Neural-network predictions for materials that may not exist (not simulated directly).

Calculations on the GaSb/In0.1875Al0.8125As0.8125Sb0.1875 heterojunction, strained to GaSb (110) with ML-HSE06 + SOC (remark: this method failed a lab check) yield a barrier height for electrons going from GaSb to In0.1875Al0.8125As0.8125Sb0.1875 of -0.13 eV. With ML-HSE06 + SOC, we obtain for the ZnCdSe (56.25% Zn)/Si0.875Ge0.03125Sn0.09375 heterojunction, strained to Ge (110) (remark: this method failed a lab check) a barrier height for electrons going from Zn0.5625Cd0.4375Se to Si0.875Ge0.03125Sn0.09375 of 0.02 eV.